These calculated values have been blurred a little, so none is exact

{"formula": "rock-salt MgO", "case": "Al at a site normally held by Mg immediately neighbouring B on the Mg sublattice", "xc": "approximate HSE06", "remark": "Al_Mg–B_Mg(-3) can rearrange into a lower defect; Al_Mg–B_Mg(-3) has rearranged away from the named sites; the host may rearrange around Al_Mg–B_Mg(-3); some electrons of Al_Mg–B_Mg(-3) may be the host's own; Al_Mg–B_Mg can rearrange into a lower defect; some electrons of B_Mg(-2) may be the host's own", "pair binding energy at total charge -3 [eV]": 2.19}
{"formula": "hexagonal La2O3", "sg": "P-3m1", "case": "F_O substitutional defect in the first coordination shell of the Y_La substitutional defect", "xc": "approximate HSE06", "binding energy (positive if they attract) (F_O(+1) + Y_La(0) → F_O–Y_La(+1)) [eV]": -0.07}
{"formula": "Hf0.5Zr0.5O2 in hafnia's polar orthorhombic form, with Hf and Zr in alternate (001) planes", "case": "La at a site normally held by Hf adjacent to N occupying one O site", "xc": "approximate HSE06", "reaction energy gain for La_Hf(-1) + N_O(-1) → La_Hf–N_O(-2) [eV]": 0.01}
{"formula": "wurtzite GaN", "case": "Ca on Ga's site next to Sc on Ga's site", "xc": "approximate HSE06", "E_B (neutral) [eV]": -0.53}
{"formula": "β-Si3N4", "case": "substitutional P on the Si site immediately neighbouring one P atom in place of a host Si atom", "xc": "approximate HSE06", "charge-neutral pair binding energy [eV]": 3.22}
{"formula": "4H-SiC", "case": "nearest-neighbor pair of a missing carbon atom and phosphorus replacing a silicon atom", "xc": "approximate HSE06", "energy gain upon P_Si(+1) + v_C(0) → P_Si–v_C(+1) [eV]": 0.59}
{"formula": "wurtzite AlN", "case": "complex of a C_N substitution and a H_i interstitial", "xc": "approximate HSE06", "binding energy (positive if they attract) (C_N(-1) + H_i(-1) → C_N–H_i(-2)) [eV]": -0.81}
{"formula": "α-quartz SiO2", "sg": "P3221", "case": "B on the Si site paired with B replacing a Si atom", "xc": "approximate HSE06", "remark": "the host may rearrange around B_Si–B_Si(0)", "binding energy (positive if they attract) (Fermi level at the valence band's top) [eV]": 1.34}
{"formula": "hafnon (HfSiO4)", "case": "nearest-neighbour pair of a single La atom replacing Hf and a single B atom replacing Si", "xc": "approximate HSE06", "binding energy (positive if they attract) (B_Si(0) + La_Hf(-1) → B_Si–La_Hf(-1)) [eV]": 0.58}
{"formula": "α-Al2O3", "sg": "R-3c", "case": "complex of N at an O site and Si at an Al site", "xc": "approximate HSE06", "fixed-charge binding energy for N_O(+2) + Si_Al(+1) → N_O–Si_Al(+3) [eV]": -0.8}
{"formula": "2H-WS2", "case": "V_S-H_i pair", "xc": "approximate HSE06", "binding energy for v_S(0) + H_i(+1) → v_S–H_i(+1) [eV]": 1.41}
{"formula": "anatase TiO2", "case": "yttrium atom occupying a titanium site beside yttrium on the titanium site", "xc": "approximate HSE06", "remark": "the host may rearrange around Y_Ti–Y_Ti(+2); the host may rearrange around Y_Ti(+1)", "binding energy when E_F lies at the host's own trapped hole's level [eV]": 0.1}
{"formula": "β-Ga2O3", "sg": "C2/m", "case": "Ca_Ga substitution next to Hf substituting for Ga", "xc": "approximate HSE06", "binding energy (positive if they attract) (Fermi level at the conduction band's bottom) [eV]": 0.61}
{"formula": "silicon", "case": "extra N atom between lattice sites with S substituting for Si as its nearest neighbour", "xc": "approximate HSE06", "complex binding energy, S_Si(+1) + N_i(0) → S_Si–N_i(+1) [eV]": 1.98}
{"formula": "zinc-blende ZnSe", "sg": "F-43m", "case": "V_Se-V_Zn pair", "xc": "approximate HSE06", "remark": "the host may rearrange around v_Se–v_Zn(+2)", "energy released by the reaction v_Se(+2) + v_Zn(0) → v_Se–v_Zn(+2) [eV]": 1.4}
{"formula": "monoclinic HfO2", "case": "complex of Ta at a Hf site and a N_i interstitial", "xc": "approximate HSE06", "remark": "Ta_Hf–N_i can rearrange into a lower defect; N_i can rearrange into a lower defect", "binding energy (attraction positive) for Ta_Hf(+1) + N_i(+1) → Ta_Hf–N_i(+2) [eV]": -0.28}
{"formula": "monoclinic ZrO2", "case": "Ta occupying one Zr site paired with the Si-on-Zr substitution at nearest-neighbour distance", "xc": "approximate HSE06", "neutral-state association energy [eV]": 0.2}
{"formula": "bixbyite In2O3", "case": "nearest-neighbour pair of a single Mg atom replacing In and one F atom in place of a host O atom", "xc": "approximate HSE06", "remark": "the host may rearrange around Mg_In(+1)", "complex binding energy with E_F at the host's own trapped hole's level [eV]": 0.02}
{"formula": "zinc-blende GaAs", "case": "complex of N substituting for As and Li at an interstitial site at nearest-neighbour separation", "xc": "approximate HSE06", "neutral-state association energy [eV]": -0.45}
{"formula": "zinc-blende GaP", "sg": "F-43m", "case": "zinc replacing a gallium atom paired with a gallium vacancy", "xc": "approximate HSE06", "remark": "Zn_Ga–v_Ga(0) can rearrange into a lower defect; the host may rearrange around Zn_Ga–v_Ga(0); Zn_Ga–v_Ga can rearrange into a lower defect; v_Ga can rearrange into a lower defect", "binding energy (positive if they attract) (Zn_Ga(-1) + v_Ga(0) + h⁺ → Zn_Ga–v_Ga(0)) [eV]": 1.02}
{"formula": "bulk 2H-MoS2", "case": "W-on-Mo substitution and Cl substituting for S on neighbouring sites", "xc": "approximate HSE06", "binding energy of the pair in charge state +1 [eV]": -0.12}
{"formula": "wurtzite ZnO", "case": "complex of F substituting for O and a missing O atom", "xc": "approximate HSE06", "binding energy (positive if they attract) (Fermi level at mid-gap) [eV]": -0.86}
{"formula": "SiGe, ordered as zinc blende (the real alloy is random)", "case": "first-neighbour pair formed by the P_Ge substitutional defect and the V_Si defect", "xc": "approximate HSE06", "defect-pair binding energy for P_Ge(+1) + v_Si(-1) → P_Ge–v_Si(0) [eV]": 0.78}
{"formula": "InGaZnO4", "sg": "P2/m", "case": "Li on the Zn site next to substitutional Si on the Ga sublattice, an ordered alloy", "xc": "approximate HSE06", "binding energy (positive if they attract) (Li_Zn(0) + Si_Ga(+1) → Li_Zn–Si_Ga(+1)) [eV]": 0.2}
{"formula": "cubic InP", "sg": "F-43m", "case": "C_P-H_i complex", "xc": "approximate HSE06", "binding energy (positive if they attract) (Fermi level at the valence band's top) [eV]": 1.24}